{"compound": "Ta₂Se/single-layer ZrNCl contact", "method": "ML-r2SCAN+rVV10 with HSE06 band edges", "remark": "this method failed a lab check", "Schottky barrier Φn [eV]": 0.16}
{"compound": "Si-Al-La-O glass (cation ratio Si:Al:La = 41:40:19)", "method": "ML-r2SCAN", "remark": "a learned potential made the glass", "formation energy per atom (ΔEf) [eV/atom]": -3.17}